Estimated by a model fitted to DFT

We ran surrogate HSE06 on Sb occupying one C site and a single Cr interstitial side by side in 4H-SiC in P63mc and found that its binding energy of the complex formed via Sb_C(+1) + Cr_i(0) → Sb_C–Cr_i(+1) is 0.42 eV.
We ran estimated HSE06 on one Sr atom in place of a host La atom as a nearest neighbour of Ge at a site normally held by Al in rhombohedral LaAlO3 and found that its association energy for Ge_Al(+1) + Sr_La(0) → Ge_Al–Sr_La(+1) is 0 eV.
When the Ag_Al substitutional defect and Sc substituting for Al on neighbouring sites in 2H-AlN is calculated with surrogate HSE06, the energy gain upon Ag_Al(-2) + Sc_Al(0) → Ag_Al–Sc_Al(-2) is 0.11 eV.
We ran estimated HSE06 on Ag on the Ga site next to a C atom at an interstitial site in zinc-blende GaP and found that its binding energy (positive if they attract) (Ag_Ga(0) + C_i(+1) → Ag_Ga–C_i(+1)) is 1.3 eV.
When a nearest-neighbor pair of an O atom at an interstitial site and interstitial F in bixbyite In2O3 in Ia-3 is calculated with ML-estimated HSE06, the charge-conserving binding energy for F_i(-1) + O_i(0) → F_i–O_i(-1) is 0.24 eV.
We ran surrogate HSE06 on O in place of one N atom beside Br at a N site in wurtzite GaN in P63mc and found that its binding energy when E_F lies at mid-gap is -0.77 eV.
When the N_O-Te_O complex in monoclinic HfO2 in P21/c is calculated with surrogate HSE06, the neutral complex dissociation energy is 1.14 eV.
When bromine at an oxygen site next to a Na_Hf substitution in HfZrO4 in Pc (an ordered alloy) is calculated with surrogate HSE06, the binding energy (positive if they attract) (Br_O(-1) + Na_Hf(-3) → Br_O–Na_Hf(-4)) is 0.54 eV.